amorphous B61Al39 oxynitride with 7% N was studied in ML-r2SCAN+rVV10 (remark: a learned potential made the glass), where its formation energy per atom (E_form) equals -2.64 eV/atom.
Sn–Ba–O glass (25.7 at.% Sn, 11.5 at.% Ba and 62.8 at.% O) was studied in ML-r2SCAN+rVV10 (remark: a learned potential made the glass), where its formation energy per atom (E_form) equals -2.08 eV/atom.
Ge–Ga–Hf–O glass (19 at.% Ge, 11.6 at.% Ga, 4.6 at.% Hf and 64.7 at.% O) was studied in ML-r2SCAN+rVV10 (remark: a learned potential made the glass), where its formation energy per atom (E_form) equals -2.05 eV/atom.
Zr–Te–B–O glass (16.2 at.% Zr, 12 at.% Te, 6.2 at.% B and 65.6 at.% O) was studied in ML-r2SCAN+rVV10 (remark: a learned potential made the glass), where its formation energy per atom (E_form) equals -2.54 eV/atom.
non-crystalline FeBP (atomic ratio Fe:B:P = 74:9:17) was studied in ML-r²SCAN (remark: a learned potential made the glass), where its formation energy per atom (E_form) equals -0.09 eV/atom.
non-crystalline HfC (atomic ratio Hf:C = 61:39, 1.864 g/cm3) was studied in ML-r2SCAN+rVV10 (remark: a learned potential made the glass), where its formation energy per atom (E_form) equals -0.52 eV/atom.
Si–Ca–Zr–O–N glass (27.9 at.% Si, 10.2 at.% Ca, 6.2 at.% Zr, 10.6 at.% O and 45.2 at.% N) was studied in ML-r2SCAN+rVV10 (remark: a learned potential made the glass), where its formation energy per atom (E_form) equals -1.62 eV/atom.
Within ML-r2SCAN+rVV10, AlSe glass (atomic ratio Al:Se = 6:94) (remark: a learned potential made the glass) is found to have a formation energy per atom (E_form) of -0.02 eV/atom.
Si–Sr–O glass (32.89 at.% Si, 0.67 at.% Sr and 66.44 at.% O) was studied in ML-r2SCAN+rVV10 (remark: a learned potential made the glass), where its formation energy per atom (E_form) equals -2.99 eV/atom.
Within ML-r2SCAN+rVV10, amorphous Al69La21Zr10 oxynitride with 38% N (remark: a learned potential made the glass) is found to have a formation energy per atom (E_form) of -2.60 eV/atom.
Within ML-r2SCAN+rVV10, amorphous Si83Co17 oxynitride with 40% N (remark: a learned potential made the glass) is found to have a formation energy per atom (E_form) of -1.99 eV/atom.
a-As$_{12}$Ga$_{6}$S$_{82}$ was studied in ML-r2SCAN+rVV10 (remark: a learned potential made the glass), where its formation energy per atom (E_form) equals -0.05 eV/atom.